interface of CdSe with AlP, pseudomorphic on In0.25Ga0.75As(001)
functional: ML-HSE06 with spin–orbit coupling
remark: this method failed a lab check
hole barrier from the first layer into the second: 0.00 eV

InP/Al0.5Ga0.5As0.4375Sb0.5625 on GaAs(001)
functional: ML-HSE06 with spin–orbit coupling
remark: this method failed a lab check
hole barrier from the first layer into the second: -0.81 eV

interface of Ga0.0625Al0.9375As with Al0.625Ga0.375As0.25Sb0.75, pseudomorphic on GaP0.5Sb0.5(001)
functional: ML-HSE06 with spin–orbit coupling
remark: this method failed a lab check
hole barrier from the first layer into the second: -1.00 eV

interface of GaSb0.75As0.25 with Al0.9375In0.0625As, pseudomorphic on In0.43Ga0.57As(001)
functional: ML-HSE06 with spin–orbit coupling
remark: this method failed a lab check
hole barrier from the first layer into the second: 1.14 eV